* Y2S3 in Pnma, No. 62, (100) slab: ML-r²SCAN ionisation energy 6.38 eV
* Co3Te3As4S13 in P21/c, No. 14, (100) slab: ML-r²SCAN+rVV10 ionisation energy 5.38 eV
* BeMg4Se5 in I-4, No. 82, (100) slab: ML-r²SCAN+rVV10 ionisation energy 6.42 eV
* ThAg4O4 in C2/m, No. 12, (100) slab: ML-r²SCAN ionisation energy 5.42 eV